{"compound": "Al", "space_group": "Fm-3m", "system": "Sb in dilute solid solution", "method": "ML-r2SCAN meta-GGA", "solution energy relative to the elemental solute [eV]": 1.37}
{"compound": "fcc Rh", "system": "Ti in dilute solid solution", "method": "ML-r2SCAN meta-GGA", "solution energy relative to the elemental solute [eV]": -2.68}
{"compound": "Pt", "space_group": "Fm-3m", "system": "dilute In solute", "method": "ML-r2SCAN meta-GGA", "solution energy relative to the elemental solute [eV]": -1.69}
{"compound": "Y", "space_group": "I41/amd", "system": "dilute Mn solute", "method": "ML-r2SCAN meta-GGA", "solution energy relative to the elemental solute [eV]": 0.49}
{"compound": "Ag", "space_group": "Fm-3m", "system": "dilute Ir solute", "method": "ML-r2SCAN meta-GGA", "solution energy relative to the elemental solute [eV]": 1.64}
{"compound": "Cu", "space_group": "Fm-3m", "system": "Ti in dilute solid solution", "method": "ML-r2SCAN meta-GGA", "solution energy relative to the elemental solute [eV]": 0.26}
{"compound": "Bi", "space_group": "P63/mmc", "system": "Ge in dilute solid solution", "method": "ML-r2SCAN meta-GGA", "solution energy relative to the elemental solute [eV]": 0.73}